Estimated by a model fitted to DFT

formula; space group; case; method; remark; transition level (+2/0) above E_v [eV]
monoclinic HfO2; P2_1/c; As–Li complex (As_O–Li_i); ML-estimated HSE; shallow levels aren't counted; 2.22